Machine-learning estimates, not calculations

## Fm-3m BaO(100) on F-43m BeTe(110)
surrogate r2SCAN+rVV10 results
interface separation energy: 0.3 J/m2

## I4₁/amd Mo₂N (100) grown on P4/nmm AgLaOS (001)
surrogate r2SCAN+rVV10 results
remark: this method failed a lab check: work of separation
interface separation energy: 1.83 J/m2

## I4/mmm Hf₃Te₂ (001) grown on C2/m Sb₂AsS₂ (20-1)
surrogate r2SCAN+rVV10 results
remark: this method failed a lab check: work of separation
interface separation energy: 0.35 J/m2

## Pbcn Mo2C(111) on Pm-3m TbZn(100)
surrogate r2SCAN+rVV10 results
interface separation energy: 3.85 J/m2